Surrogate-model predictions

{"formula": "m-HfO2", "case": "(Al_Hf–I_O) defect complex", "xc": "surrogate hybrid DFT (HSE06)", "remark": "shallow levels aren't counted", "(2+/0) charge transition level above the VBM [eV]": 1.53}
{"formula": "3C-SiC", "sg": "F-43m", "case": "(Au_Si–O_C) defect complex", "xc": "ML-estimated hybrid DFT (HSE06)", "binding energy E_b (Au_Si (q = -2) + O_C (q = +1) ⇌ (Au_Si-O_C) (q = -1), isolated defects minus complex) [eV]": 3.59}